Estimated by a model fitted to DFT

With ML-hybrid DFT (HSE06), we obtain for a La_Hf-K_Hf pair in monoclinic hafnium(IV) oxide an Eb for K_Hf⁰ + La_Hf⁻ ⇌ (K_Hf–La_Hf)⁻ (> 0 is attractive) of 0.49 eV.

Calculations on a Ta_Mo-Mg_Mo pair in molybdenite (moly disulfide) (P63/mmc, hexagonal) with ML-hybrid DFT (HSE06) yield an Eb for Mg_Mo⁰ + Ta_Mo⁻ + h⁺ ⇌ (Mg_Mo–Ta_Mo)⁰ (> 0 is attractive) of 0.4 eV.

With ML-predicted hybrid DFT (HSE06), we obtain for a F_i-Ga_N pair in wurtzite gallium mononitride (P63mc, hexagonal) an Eb for neutral defects (> 0 is attractive) of 2.63 eV.

Calculations on an Y_Si-S_O pair in α-quartz silicon(IV) oxide (P3221, trigonal) with estimated hybrid DFT (HSE06) yield an Eb for S_O²⁺ + Y_Si²⁺ ⇌ (S_O–Y_Si)⁴⁺ (> 0 is attractive) of 4.36 eV.

Calculations on a Ga_Al-C_O pair in theta-aluminum(III) oxide with ML-estimated hybrid DFT (HSE06) yield an Eb for C_O²⁻ + Ga_Al⁰ ⇌ (C_O–Ga_Al)²⁻ (> 0 is attractive) of 0.53 eV.

Calculations on a Pd_Si-Au_Si pair in diamond cubic elemental silicon with ML-hybrid DFT (HSE06) yield an Eb for neutral defects (> 0 is attractive) of 1.51 eV.

Calculations on Ba on Zr's site next to Ca on Zr's site in monoclinic ZrO2 (P21/c) with surrogate hybrid DFT (HSE06) yield an Eb for Fermi energy at mid-gap (> 0 is attractive) of -0.45 eV.

Calculations on an O_i-F_i pair in c-diindium trioxide with estimated hybrid DFT (HSE06) yield an Eb for F_i⁰ + O_i⁺ ⇌ (F_i–O_i)⁺ (> 0 is attractive) of 0.77 eV.

Calculations on N on B's site next to Y on B's site in h-BN (P63/mmc) with ML-predicted hybrid DFT (HSE06) yield an Eb for N_B⁺ + Y_B⁺ ⇌ (N_B–Y_B)²⁺ (> 0 is attractive) of 1.26 eV.

With surrogate hybrid DFT (HSE06), we obtain for Ti on Hf's site next to interstitial F in HfZrO4 (Pc) (an ordered alloy) an Eb for Fermi energy at the conduction band edge (> 0 is attractive) of 0.06 eV.

Calculations on a Sn_Ge-Ga_Ge pair in rutile germanium(IV) oxide with surrogate hybrid DFT (HSE06) yield an Eb for Ga_Ge⁰ + Sn_Ge⁰ ⇌ (Ga_Ge–Sn_Ge)⁰ (> 0 is attractive) of 0.02 eV.

Calculations on Ba on Mg's site next to Ge on Mg's site in MgO (Fm-3m) with ML-estimated hybrid DFT (HSE06) yield an Eb for Ba_Mg⁰ + Ge_Mg²⁺ ⇌ (Ba_Mg–Ge_Mg)²⁺ (> 0 is attractive) of 0.32 eV.